Surrogate-model predictions

The vanadium interstitial next to a Se substitutional in Si was studied in ML-HSE (remark: shallow levels aren't counted), where its transition level above valence band (+1/0) equals 0.97 eV. Diffusion of W-site F via W vacancies in W was studied in ML-r²SCAN, where its migration barrier equals 1.6 eV. Within ML-HSE, the F-vacancy pair (F_i–V_C) in 4H-SiC is found to have a binding energy (positive if they attract) (v_C(+1) + F_i(-1) → v_C–F_i(0)) of 2.56 eV. Cd on Te's site next to Si on Te's site in zinc-blende CdTe in F-43m was studied in estimated HSE, where its binding energy (positive if they attract) (Fermi level at the valence band's top) equals 0.6 eV.